## film of ZnO (11-20) on CuGaS2 (110)
ML-r²SCAN+rVV10 results
remark: this method failed a lab check
work of separation W_sep: 0.92 J/m²

## film of Au (111) on KLaO2 (10-14)
ML-r²SCAN+rVV10 results
remark: this method failed a lab check
work of separation W_sep: 0.80 J/m²

## Fm-3m TiC(100) on P41212 TeO2(100)
ML-r²SCAN+rVV10 results
remark: this method failed a lab check
work of separation W_sep: 0.73 J/m²

## film of InOF (101) on GeS (100)
ML-r²SCAN+rVV10 results
remark: this method failed a lab check
work of separation W_sep: 0.48 J/m²

## film of Sr3SiO5 (101) on CaF2 (111)
ML-r²SCAN+rVV10 results
remark: this method failed a lab check
work of separation W_sep: 0.98 J/m²

## P-3m1 Cs2PtC2(10-10) on Pnma CaTiO3(010)
ML-r²SCAN+rVV10 results
remark: this method failed a lab check
work of separation W_sep: 0.54 J/m²

## film of Mn2Au (001) on MgO2H2 (0001)
ML-r²SCAN+rVV10 results
remark: this method failed a lab check
work of separation W_sep: 0.42 J/m²

## film of c-BN (110) on Gd2O3 (110)
ML-r²SCAN+rVV10 results
remark: this method failed a lab check
work of separation W_sep: 1.85 J/m²

## Pmn21 WTe2(001) on I4/mcm Hf2Ge(101)
ML-r²SCAN+rVV10 results
remark: this method failed a lab check
work of separation W_sep: 1.16 J/m²

## I4/mcm W5Si3(110) on I-42d ZnSnSb2(101)
ML-r²SCAN+rVV10 results
remark: this method failed a lab check
work of separation W_sep: 2.23 J/m²

## film of InGaP2 (001) [zincblende (100)] on MgO (100)
ML-r²SCAN+rVV10 results
remark: this method failed a lab check
work of separation W_sep: 0.67 J/m²

## film of InSe (0001) (P6_3/mmc) on Ag2BaSnS4 (100)
ML-r²SCAN+rVV10 results
remark: this method failed a lab check
work of separation W_sep: 0.19 J/m²

## film of VIr3 (110) on MgAs4 (101)
ML-r²SCAN+rVV10 results
remark: this method failed a lab check
work of separation W_sep: 3.24 J/m²

## film of Nb3Se4 (10-10) on SiTe2 (0001)
ML-r²SCAN+rVV10 results
remark: this method failed a lab check
work of separation W_sep: 0.96 J/m²

## film of SrCaSi (001) on MgTe (10-10)
ML-r²SCAN+rVV10 results
remark: this method failed a lab check
work of separation W_sep: 0.94 J/m²

## film of BaO (100) on Cr2O3 (10-11)
ML-r²SCAN+rVV10 results
remark: this method failed a lab check
work of separation W_sep: 1.47 J/m²

## film of AlN (10-10) on InSe (0001) (P6_3/mmc)
ML-r²SCAN+rVV10 results
remark: this method failed a lab check
work of separation W_sep: 0.42 J/m²

## film of La2Zr2O7 (110) on SrSb2O6 (11-20)
ML-r²SCAN+rVV10 results
remark: this method failed a lab check
work of separation W_sep: 1.29 J/m²

## film of Pt2Si (112) on Ga2AsP (112) [zincblende (110)], lattice match 4
ML-r²SCAN+rVV10 results
remark: this method failed a lab check
work of separation W_sep: 1.81 J/m²

## Fm-3m Ar(100) on I4/mcm V5Si3(100)
ML-r²SCAN+rVV10 results
remark: this method failed a lab check
work of separation W_sep: 0.39 J/m²

## R-3m Pt2Te3(0001) on C2/c SrSiO3(10-1)
ML-r²SCAN+rVV10 results
remark: this method failed a lab check
work of separation W_sep: 0.30 J/m²

## film of BaMoO3 (111) on Ta2O5 (100)
ML-r²SCAN+rVV10 results
remark: this method failed a lab check
work of separation W_sep: 2.34 J/m²

## film of PtSn2 (111) on Ba2BiSbO6 (01-12)
ML-r²SCAN+rVV10 results
remark: this method failed a lab check
work of separation W_sep: 0.70 J/m²

## film of YIr2 (111) on cubic ZrO2 (111)
ML-r²SCAN+rVV10 results
remark: this method failed a lab check
work of separation W_sep: 1.85 J/m²

## film of PrN (100) on Zn2V2O7 (110)
ML-r²SCAN+rVV10 results
remark: this method failed a lab check
work of separation W_sep: 1.11 J/m²

## I41/a HfGeO4(001) on Pnma NiSi(001)
ML-r²SCAN+rVV10 results
remark: this method failed a lab check
work of separation W_sep: 1.58 J/m²

## film of Cu3Al (001) on MgPSe3 (0001)
ML-r²SCAN+rVV10 results
remark: this method failed a lab check
work of separation W_sep: 0.60 J/m²

## film of Mo2GaC (0001) on BaO2 (001)
ML-r²SCAN+rVV10 results
remark: this method failed a lab check
work of separation W_sep: 4.31 J/m²

## Pnma NiSi(001) on C2/c GdNbO4(010)
ML-r²SCAN+rVV10 results
remark: this method failed a lab check
work of separation W_sep: 1.08 J/m²

## film of Nb3B2 (110) on BaSnO3 (100), lattice match 3
ML-r²SCAN+rVV10 results
remark: this method failed a lab check
work of separation W_sep: 3.45 J/m²

## P3121 BeF2(10-10) on P41212 TeO2(110)
ML-r²SCAN+rVV10 results
remark: this method failed a lab check
work of separation W_sep: 0.88 J/m²

## film of Na (110) on Pt3Si (11-1)
ML-r²SCAN+rVV10 results
remark: this method failed a lab check
work of separation W_sep: 1.92 J/m²